Machine-learning estimates (not first-principles results).

Calculations on the ZnCdSe (Zn fraction 0.6875)/AlSb interface (substrate: InAs(001)) with ML-HSE06 + spin-orbit coupling (remark: this method failed a lab check) yield an electron barrier from the first layer into the second of 0.99 eV.